Values estimated by a neural network for possibly hypothetical materials (not calculations).

* Pd5B2 on AlGaN2(0001): ML-r2SCAN with HSE06 band edges (remark: this method failed a lab check) electron barrier 2.05 eV